Estimates for ideal, clean interfaces

1. Co(0001)/C49-structured HfSi2(111): ML-estimated r2SCAN+rVV10 (remark: this method has passed no lab check, and failed one on pairs that react) ideal work of separation 3.77 J/m²
2. NdS(100) [Fm-3m]/TiN(100) [Fm-3m] junction: ML-estimated r2SCAN+rVV10 ideal work of separation 0.98 J/m²
3. Co(111) [Fm-3m]/TiH2(101) [I4/mmm] junction: ML-estimated r2SCAN+rVV10 ideal work of separation 3.46 J/m²
4. AgMg(110) on MoO2(100) (tugarinovite structure): ML-estimated r2SCAN+rVV10 (remark: this method has passed no lab check, and failed one on pairs that react) ideal work of separation 1.75 J/m²
5. Pd3S(001) [Cmcm]/ZrSi2(010) [Cmcm] junction: ML-estimated r2SCAN+rVV10 ideal work of separation 3.75 J/m²
6. NbRuSb(100) [F-43m]/SiC(100) [F-43m] junction: ML-estimated r2SCAN+rVV10 ideal work of separation 4.3 J/m²
7. GaN(100) [F-43m]/BaSe(100) [Fm-3m] junction: ML-estimated r2SCAN+rVV10 ideal work of separation 1.96 J/m²
8. Fm-3m Ag(110) on Cc Cu2GeSe3(010): ML-estimated r2SCAN+rVV10 (remark: this method failed a lab check: work of separation) ideal work of separation 1.22 J/m²
9. Hf5Ge3(10-10) [P63/mcm]/Ti2InN(0001) [P63/mmc] junction: ML-estimated r2SCAN+rVV10 ideal work of separation 4.3 J/m²
10. Zr(10-10) [P63/mmc]/TiO2(101) [P42/mnm] junction: ML-estimated r2SCAN+rVV10 (remark: this method failed a lab check: work of separation) ideal work of separation 3.33 J/m²
11. YSi2(10-10) [P6/mmm]/Ti3AlN(100) [Pm-3m] junction: ML-estimated r2SCAN+rVV10 ideal work of separation 3.6 J/m²
12. ZrTe2(0001) [P-3m1]/MgWO4(010) [P2/c] junction: ML-estimated r2SCAN+rVV10 (remark: this method failed a lab check: work of separation) ideal work of separation 0.27 J/m²
13. NiB(010) [Cmcm]/Ta2AlC(0001) [P63/mmc] junction: ML-estimated r2SCAN+rVV10 ideal work of separation 4.9 J/m²
14. Hf3AlN(001) [Cmcm]/BaAg5(11-21) [P6/mmm] junction: ML-estimated r2SCAN+rVV10 ideal work of separation 2.34 J/m²
15. HoHg(111) [Pm-3m]/CuPN2(100) [I-42d] junction: ML-estimated r2SCAN+rVV10 (remark: this method failed a lab check: work of separation) ideal work of separation 3.77 J/m²
16. VB(001) [Cmcm]/NiB(110) [Cmcm] junction: ML-estimated r2SCAN+rVV10 ideal work of separation 6.2 J/m²
17. PdCu3(110) [Pm-3m]/Mo3Ge(100) [Pm-3n] junction: ML-estimated r2SCAN+rVV10 ideal work of separation 4.13 J/m²
18. I4/mmm NbPd3(101) on Pnma LaCrO3(110): ML-estimated r2SCAN+rVV10 (remark: this method failed a lab check: work of separation) ideal work of separation 2.77 J/m²
19. Fe(110)/thortveitite-structured Y2Si2O7(110): ML-estimated r2SCAN+rVV10 (remark: this method failed a lab check: a work of adhesion's change between two substrates) ideal work of separation 1.29 J/m²
20. BaSnO3(100) [Pm-3m]/CaMg2N2(0001) [P-3m1] junction: ML-estimated r2SCAN+rVV10 ideal work of separation 2.27 J/m²
21. Zr(0001) on SiO2(110) (rutile structure): ML-estimated r2SCAN+rVV10 (remark: this method failed a lab check: a work of adhesion's change between two substrates) ideal work of separation 2.32 J/m²
22. Ta2Se(001) [P4/nmm]/GeAsSe(001) [Pnna] junction: ML-estimated r2SCAN+rVV10 (remark: this method failed a lab check: work of separation) ideal work of separation 0.35 J/m²
23. RuSi(100) [P213]/GaN(10-10) [P63mc] junction: ML-estimated r2SCAN+rVV10 ideal work of separation 2.11 J/m²
24. Ta3N5(001) [Cmcm]/CaS(100) [Fm-3m] junction: ML-estimated r2SCAN+rVV10 ideal work of separation 1.12 J/m²